{"compound": "RbNp(SO4)2", "space_group": "P21/c", "system": "(100) surface, from the bulk band edges", "method": "ML-HSE06", "valence band maximum below the vacuum level [eV]": 5.86}
{"compound": "SnCdCu2Te3Se", "space_group": "Cm, No. 8", "system": "(0 1 0)-oriented surface, from the bulk band edges", "method": "ML-HSE06", "valence band maximum below the vacuum level [eV]": 5.48}
{"compound": "TiCoNaO4", "space_group": "Pmmn, No. 59", "system": "(0 0 1)-oriented surface, from the bulk band edges", "method": "ML-r²SCAN", "valence band maximum below the vacuum level [eV]": 3.33}
{"compound": "InAsS4", "space_group": "Imma, No. 74", "system": "(1 0 5)-oriented surface, from the bulk band edges", "method": "ML-r²SCAN", "valence band maximum below the vacuum level [eV]": 6.31}